These calculated values have been blurred a little, so none is exact.

We consider a Be dopant on a B site next to a Mg dopant on a B site in zinc-blende BN, for which the approximate HSE06 Eb (isolated defects minus complex) for neutral pair from neutral constituents is about 1.28 eV.
The short answer is that the approximate HSE06 Eb (isolated defects minus complex) for neutral pair from neutral constituents for a Ge dopant on a La site next to a Zr dopant on a La site in hexagonal La2O3 (remark: Ge_La–Zr_La(0) has rearranged away from the named sites; the host may rearrange around Ge_La–Zr_La(0); a level of Zr_La(0) may be missing) is 2.26 eV.
The approximate HSE06 result for the Eb (isolated defects minus complex) for neutral pair from neutral constituents of Ga on the As site next to a S dopant on an As site in ZB GaAs is about 1.46 eV.
The predicted Eb (isolated defects minus complex) for neutral pair from neutral constituents for a Si dopant on an In site next to a Sn dopant on an In site in cubic In2O3, using approximate HSE06, is about 0.25 eV.
Modelling a Cd dopant on an In site next to a Si dopant on an In site in zinc-blende InP with approximate HSE06, one finds that the Eb (isolated defects minus complex) for neutral pair from neutral constituents is 1.7 eV.
Note that the approximate HSE06 Eb (isolated defects minus complex) for neutral pair from neutral constituents for C on O's site next to interstitial H in HfO2 (Pca21) is about 3.65 eV.
If approximate HSE06 is used for B on Si's site next to N on O's site in Si2N2O (Cmc21), the resulting Eb (isolated defects minus complex) for neutral pair from neutral constituents is 1.5 eV.
With exchange and correlation described by approximate HSE06, the Eb (isolated defects minus complex) for neutral pair from neutral constituents for a Si dopant on a Sc site next to a Si dopant on a Sc site in cubic Sc2O3 is 1.69 eV.
